B<sub>2</sub>O<sub>3</sub>-doped TiO<sub>2</sub> glass (17.6 mol% B<sub>2</sub>O<sub>3</sub>) | ML-r²SCAN+rVV10 (remark: a learned potential made the glass) | Young's modulus: 98 GPa
amorphous Mg59B35Si6 oxide | ML-r²SCAN+rVV10 (remark: a learned potential made the glass) | Young's modulus: 98 GPa
Ga<sub>2</sub>O<sub>3</sub>-doped ZnO glass (20.5 mol% Ga<sub>2</sub>O<sub>3</sub>) | ML-r²SCAN+rVV10 (remark: a learned potential made the glass) | Young's modulus: 92 GPa
amorphous Al54Zr30Si16 oxynitride with 50% N | ML-r²SCAN+rVV10 (remark: a learned potential made the glass) | Young's modulus: 167 GPa
SiO<sub>2</sub>-ZrO<sub>2</sub>-P<sub>2</sub>O<sub>5</sub> glass (24.1 mol% ZrO<sub>2</sub> and 4.7 mol% P<sub>2</sub>O<sub>5</sub>, balance SiO<sub>2</sub>) | ML-r²SCAN+rVV10 (remark: a learned potential made the glass) | Young's modulus: 66 GPa
amorphous Ge27Te50Se23 | ML-r²SCAN+rVV10 (remark: a learned potential made the glass) | Young's modulus: 18.6 GPa
Ba<sub>0.45</sub>Zr<sub>0.29</sub>Al<sub>0.26</sub>O<sub>x</sub>N<sub>y</sub> glass (N/(N+O) = 0.47) | ML-r²SCAN+rVV10 (remark: a learned potential made the glass) | Young's modulus: 67 GPa
Ag<sub>12</sub>Ge<sub>51</sub>S<sub>37</sub> glass | ML-r²SCAN+rVV10 (remark: a learned potential made the glass) | Young's modulus: 50.8 GPa
In<sub>0.73</sub>Ga<sub>0.27</sub>O<sub>1.5</sub> glass | ML-r²SCAN+rVV10 (remark: a learned potential made the glass) | Young's modulus: 110 GPa
Ga<sub>20</sub>Sb<sub>19</sub>Se<sub>6</sub>Te<sub>55</sub> glass | ML-r²SCAN+rVV10 (remark: a learned potential made the glass) | Young's modulus: 23.4 GPa
amorphous Si51Ge30P19 oxide | ML-r²SCAN+rVV10 (remark: a learned potential made the glass) | Young's modulus: 58 GPa
glassy B<sub>18</sub>Fe<sub>47</sub>Hf<sub>27</sub>Si<sub>8</sub> | ML-r2SCAN (remark: a learned potential made the glass; the modulus is about 15% above a fully relaxed glass's) | Young's modulus: 149 GPa
Ag<sub>5</sub>Ga<sub>27</sub>Se<sub>68</sub> glass | ML-r²SCAN+rVV10 (remark: a learned potential made the glass) | Young's modulus: 26.6 GPa
amorphous C58Ge24P14H4 at 2.098 g/cm³ | ML-r²SCAN+rVV10 (remark: a learned potential made the glass) | Young's modulus: 136 GPa
amorphous Co78Zr13Mo9 | ML-r2SCAN (remark: a learned potential made the glass; the modulus is about 15% above a fully relaxed glass's) | Young's modulus: 144 GPa
Fe<sub>0.6</sub>N<sub>0.1</sub>H<sub>0.3</sub> glass (density 2.388 g/cm³) | ML-r²SCAN+rVV10 (remark: a learned potential made the glass) | Young's modulus: 201 GPa